Surrogate-model predictions

compound  space group  system  theory  result
m-HfO$_2$  -  S$_{\mathrm{O}}$-Y$_{\mathrm{Hf}}$  estimated hybrid DFT (HSE06)  complex binding energy (S$_{\mathrm{O}}^{+8}$ + Y$_{\mathrm{Hf}}^{-1}$ -> (S$_{\mathrm{O}}$–Y$_{\mathrm{Hf}}$)$^{+7}$, positive means attraction) 1.9 eV
alpha-Al2O3  R-3c  vacancy of O next to interstitial Cu  ML-predicted hybrid DFT (HSE06)  complex binding energy (V$_{\mathrm{O}}^{+2}$ + Cu$_{\mathrm{i}}^{+2}$ -> (V$_{\mathrm{O}}$–Cu$_{\mathrm{i}}$)$^{+4}$, positive means attraction) -1.04 eV
zincblende GaAs  -  B$_{\mathrm{Ga}}$-Ta$_{\mathrm{Ga}}$  surrogate hybrid DFT (HSE06)  complex binding energy (Fermi energy at mid-gap, positive means attraction) 0.03 eV
La2O3  P-3m1  Ta migration by the interstitial mechanism, hexagonal, charge +5  ML-predicted hybrid DFT (HSE06)  migration barrier 1.73 eV